Learned estimates of DFT results:

* ZnIrPt4S2 (space group Immm): ML-DFT-r2SCAN plasma frequency 3.5 eV
* cubic CoHf2IrMg2Rh2 (space group F-43m, no. 216): ML-DFT-r2SCAN plasma frequency 3.4 eV
* orthorhombic Cu3La3Pd2 (space group Cmcm, no. 63): ML-DFT-r2SCAN plasma frequency 2.7 eV
* orthorhombic AuBiNb6 (space group Pmma, no. 51): ML-DFT-r2SCAN plasma frequency 3.1 eV
* cubic NaO4Pt3 (space group Pm-3n, no. 223): ML-DFT-r2SCAN plasma frequency 3.7 eV
* Zr2Al18IrW4 (space group Fmm2): ML-DFT-r2SCAN plasma frequency 2.7 eV
* triclinic Ag2AuIn9Mg4Pd7 (space group P1, no. 1): ML-DFT-r2SCAN plasma frequency 5.6 eV
* cubic Fe4P12Tb (space group Im-3, no. 204): ML-DFT-r2SCAN plasma frequency 1.5 eV